non-crystalline Hf0.67Zr0.18Ti0.08Sr0.07Ox was studied in ML-DFT-r2SCAN (remark: a learned potential made the glass), where its static dielectric constant equals 20.

Within ML-DFT-r2SCAN, non-crystalline Se0.88Ge0.12 (remark: a learned potential made the glass) is found to have a static dielectric constant of 8.

non-crystalline Ca0.43As0.33Ge0.24 was studied in ML-DFT-r2SCAN (remark: a learned potential made the glass), where its static dielectric constant equals 17.

Within ML-DFT-r2SCAN, amorphous B45Ti23Si17Y15 oxide (remark: a learned potential made the glass) is found to have a static dielectric constant of 9.

non-crystalline Zn0.54Si0.24Ge0.22Ox was studied in ML-DFT-r2SCAN (remark: a learned potential made the glass), where its static dielectric constant equals 9.

amorphous In47Hf35W12Co6 oxide was studied in ML-DFT-r2SCAN (remark: a learned potential made the glass), where its static dielectric constant equals 17.

Within ML-DFT-r2SCAN, non-crystalline hafnium scandium zirconium oxynitride (Hf0.53Sc0.26Zr0.21O0.73N0.76) (remark: a learned potential made the glass) is found to have a static dielectric constant of 26.

Within ML-DFT-r2SCAN, non-crystalline Se0.73Sb0.15Ge0.12 (remark: a learned potential made the glass) is found to have a static dielectric constant of 13.